These calculated values have been blurred a little, so none is exact

Formula & Space group & System & Theory & Remark & Result \\
\hline
θ-Al2O3 & - & missing Al atom beside a Mg_Al substitution & approximate HSE06 & the host may rearrange around Mg_Al–v_Al(+1); Mg_Al–v_Al can rearrange into a lower defect; the host may rearrange around v_Al(+1) & binding energy (positive if they attract) (Mg_Al(0) + v_Al(+1) → Mg_Al–v_Al(+1)) 0.61 eV \\
β-Ga2O3 & - & nearest-neighbour pair of the Ge-on-Ga substitution and Be on the Ga sublattice & approximate HSE06 & - & transition level for +1/0 relative to the VBM 0.92 eV \\
monoclinic ZrO2 & - & Ca on Zr's site next to La on Zr's site & approximate HSE06 & the host may rearrange around Ca_Zr–La_Zr(+2); the host may rearrange around Ca_Zr(0); the host may rearrange around La_Zr(+2) & binding energy of the pair in charge state +2 0.67 eV \\
4H-SiC & - & silicon at a carbon site paired with a carbon vacancy & approximate HSE06 & Si_C–v_C can rearrange into a lower defect & +1/0 thermodynamic level below the CBM 1.16 eV \\
monoclinic HfO2 & - & C occupying one O site with Mg occupying one Hf site as its nearest neighbour & approximate HSE06 & - & complex binding energy for total charge 0 1.75 eV \\
wurtzite AlN & - & 1NN complex of substitutional O on the N site with O substituting for N & approximate HSE06 & - & complex binding energy for total charge +2 -0.5 eV \\
hexagonal La2O3 & - & H at an interstitial site paired with substitutional Sr on the La site at nearest-neighbour distance & approximate HSE06 & - & Fermi-level-dependent binding energy at mid-gap 0.28 eV \\
α-quartz SiO2 & P3221 & complex of the O vacancy and a vacant O site & approximate HSE06 & v_O–v_O(+4) may not be converged & equilibrium binding energy at the valence band's top 0.23 eV \\